Properties predicted by machine learning for known or invented materials (not simulated directly).

We ran ML-r²SCAN+rVV10 on MgCaSe2 (P42/mnm) and found that its estimated band gap is 2.5 eV.
When double-layer RuS3 is calculated with ML-r²SCAN+rVV10 (remark: this method failed a lab check), the work of separation is 0.43 J/m².
When vanadium incorporated on the Al sublattice in AlLaN2 (I-42d) is calculated with ML-r²SCAN with HSE06 band edges (remark: further charges may be stable), the transition level above valence band (0/-1) is 3.0 eV.
We ran ML-r²SCAN on Bi4Ni4Hf3 (P-1) and found that its mean linear thermal expansion at 300 K is 10 ppm/K.